| crystal | symmetry | theory | room-temperature resistivity [micro-ohm cm] |
|---|---|---|---|
| Sr8Mg18In4Ag10Ge9 | R-3m | ML-r2SCAN | 38.4 |
| LuSi | Cmcm | ML-r2SCAN | 18.6 |